Sr3SiO(100) (Pnma) covered by CdSe(100) (F-43m) | ML-r²SCAN+rVV10 (remark: this method failed a lab check) | interfacial work of separation: 1.62 J/m^2
AlAs(110) (F-43m) covered by RbHoS2(10-14) (R-3m) | ML-r²SCAN+rVV10 (remark: this method failed a lab check) | interfacial work of separation: 0.60 J/m^2
WN(0001) (P-6m2) covered by VNi3(001) (I4/mmm), lattice match 4 | ML-r²SCAN+rVV10 (remark: this method failed a lab check) | interfacial work of separation: 6.55 J/m^2
Zr3Al3C5(0001) (P63/mmc) covered by YSb(100) (Fm-3m) | ML-r²SCAN+rVV10 (remark: this method failed a lab check) | interfacial work of separation: 1.53 J/m^2
ZnSe(110) (F-43m) covered by MnGa(101) (P4/mmm) | ML-r²SCAN+rVV10 (remark: this method failed a lab check) | interfacial work of separation: 0.93 J/m^2
CuAlSe2(110) (I-42d) covered by RbLaS2(10-11) (R-3m) | ML-r²SCAN+rVV10 (remark: this method failed a lab check) | interfacial work of separation: 0.51 J/m^2
SnO2(100) (P42/mnm) covered by ZnTe(110) (F-43m) | ML-r²SCAN+rVV10 (remark: this method failed a lab check) | interfacial work of separation: 0.55 J/m^2
BaAu2P4(111) (Fddd) covered by Na2O(110) (Fm-3m) | ML-r²SCAN+rVV10 (remark: this method failed a lab check) | interfacial work of separation: 1.25 J/m^2
Fm-3m ScSb(100) on I-4 ZnGa2Te4(100) | ML-r²SCAN+rVV10 (remark: this method failed a lab check) | interfacial work of separation: 0.28 J/m^2
CuScO2(10-10) (P63/mmc) covered by MgF2(110) (P42/mnm) | ML-r²SCAN+rVV10 (remark: this method failed a lab check) | interfacial work of separation: 0.84 J/m^2
Pm-3n W(111) on 4H SiC(10-10) | ML-r²SCAN+rVV10 (remark: this method failed a lab check) | interfacial work of separation: 4.85 J/m^2
Pm-3n Nb3Te(100) on P63mc ZnO(11-20), fit 2 | ML-r²SCAN+rVV10 (remark: this method failed a lab check) | interfacial work of separation: 2.66 J/m^2